Surrogate-model predictions

formula & method & remark & work of separation [J/m²] \\
\hline
trigonal PtSe$_2$(0001) on top of trigonal SrMg$_2$N$_2$(0001) & surrogate r2SCAN+rVV10 & this method failed a lab check: work of separation & 0.81 \\